Machine-learning estimates, not calculations

cubic ScAl$_3$(111)/tetragonal Ba$_2$SnO$_4$(001) was studied in ML-estimated r2SCAN+rVV10 (remark: this method failed a lab check: work of separation), where its work of separation equals 0.86 J/m².
C40 TaGe$_2$(10$\bar{1}$1)/WC-type ZrTe(10$\bar{1}$0) was studied in ML-estimated r2SCAN+rVV10, where its work of separation equals 0.96 J/m².
rutile IrO$_2$(110)/hexagonal NiSb(10$\bar{1}$0) was studied in ML-estimated r2SCAN+rVV10, where its work of separation equals 1.53 J/m².
fcc Cu(100)/monoclinic Co$_2$Al$_9$(001) was studied in ML-estimated r2SCAN+rVV10, where its work of separation equals 3.19 J/m².
Within ML-estimated r2SCAN+rVV10, Pnnm NiSb2(010) on P63/mmc Sc2O2S(0001) (remark: this method failed a lab check: work of separation) is found to have a work of separation of 0.33 J/m².
Within ML-estimated r2SCAN+rVV10, rhombohedral KPrS$_2$(10$\bar{1}$4)/tetragonal SmSF(001) is found to have a work of separation of 0.58 J/m².
Within ML-estimated r2SCAN+rVV10, Fm-3m MnS(100) on I41/amd CaCrO4(101) is found to have a work of separation of 0.79 J/m².
tetragonal ZrSiSe(001)/tetragonal Zr$_2$Ni(101) was studied in ML-estimated r2SCAN+rVV10, where its work of separation equals 1.81 J/m².
CuAu(101) on Nb2O5(100) (B-type pentoxide structure) was studied in ML-estimated r2SCAN+rVV10 (remark: this method failed a lab check: a work of adhesion's change between two substrates), where its work of separation equals 0.89 J/m².
orthorhombic FeAl$_3$Si$_2$(001)/cubic InP(110) was studied in ML-estimated r2SCAN+rVV10 (remark: this method failed a lab check: work of separation), where its work of separation equals 1.83 J/m².
bcc Mo(100)/monoclinic Y$_2$Si$_2$O$_7$(110) was studied in ML-estimated r2SCAN+rVV10 (remark: this method failed a lab check: work of separation), where its work of separation equals 1.69 J/m².
Within ML-estimated r2SCAN+rVV10, Immm Li2PdO2(001) on P21/m In6S7(001) is found to have a work of separation of 0.63 J/m².
Within ML-estimated r2SCAN+rVV10, L12 HfIr$_3$(100)/hexagonal WSe$_2$(0001) (remark: this method failed a lab check: work of separation) is found to have a work of separation of 1.63 J/m².
cubic Sc$_3$InN(110)/monoclinic BaBiO$_3$(111) was studied in ML-estimated r2SCAN+rVV10 (remark: this method failed a lab check: work of separation), where its work of separation equals 4.31 J/m².
orthorhombic Pt$_2$Ge$_3$(001)/fcc Ac(110) was studied in ML-estimated r2SCAN+rVV10, where its work of separation equals 2.44 J/m².
α-Cr$_2$O$_3$(0001)/cubic Mg$_2$Sn(111) was studied in ML-estimated r2SCAN+rVV10, where its work of separation equals 2.86 J/m².
L12 ScRh$_3$(111)/trigonal GaAsO$_4$(01$\bar{1}$2) was studied in ML-estimated r2SCAN+rVV10 (remark: this method failed a lab check: work of separation), where its work of separation equals 2.02 J/m².
Within ML-estimated r2SCAN+rVV10, hexagonal Pt$_2$Si$_3$(10$\bar{1}$0)/tetragonal BaTiO$_3$(100) (remark: this method failed a lab check: work of separation) is found to have a work of separation of 1.4 J/m².
cubic AuZn(100)/β′-NbRu(110) was studied in ML-estimated r2SCAN+rVV10, where its work of separation equals 3.53 J/m².
orthorhombic Mo$_2$C(101)/orthorhombic Sr$_2$PdO$_3$(001) was studied in ML-estimated r2SCAN+rVV10 (remark: this method failed a lab check: work of separation), where its work of separation equals 1.86 J/m².
trigonal HfTe$_2$(0001)/AlB2-type ThNi$_2$(0001) was studied in ML-estimated r2SCAN+rVV10, where its work of separation equals 1.73 J/m².
L10 NbIr(110)/rhombohedral CaMgC$_2$O$_6$(10$\bar{1}$4) was studied in ML-estimated r2SCAN+rVV10 (remark: this method failed a lab check: work of separation), where its work of separation equals 1.07 J/m².
Within ML-estimated r2SCAN+rVV10, hexagonal Mg(10$\bar{1}$1)/B2 YAg(111) is found to have a work of separation of 1.77 J/m².
Fm-3m ThSe(100) on Pm-3m YbHg(100) was studied in ML-estimated r2SCAN+rVV10, where its work of separation equals 1.2 J/m².